Formula	Theory	Interface energy [J/m²]
Ni5Ga3 on InGaP2(001)	ML-r2SCAN	0.74
C49-TiSi2/β-Ga2O3(001) interface	ML-r2SCAN	-0.74
ZrNi3/F-terminated diamond(111) interface	ML-r2SCAN	-3.77
NbCr2/AlSb(110) interface	ML-r2SCAN	0.87
NiSi on SiGe(001)	ML-r2SCAN	1.39
TaMoN on Si(111), with segregated B	ML-r2SCAN	0.44
Mo/InAlP2(110) interface	ML-r2SCAN	1.08
Y3Si5/AlN(10-10) interface	ML-r2SCAN	1.46
TaPd3 on AlSb(110)	ML-r2SCAN	0.06
Sc5Si3/AlAs(110) interface	ML-r2SCAN	-0.01
InBi on 3C-SiC(110)	ML-r2SCAN	2.18
YGa6/6H-SiC(0001) interface	ML-r2SCAN	1.48
Ta2B/O-terminated diamond(111) interface	ML-r2SCAN	-4.62
Zr2Pd/O-terminated diamond(111) interface	ML-r2SCAN	-6.34
Hf2Cu/Si(111) interface	ML-r2SCAN	-0.20
RhSn2/H-terminated diamond(111) interface	ML-r2SCAN	-0.22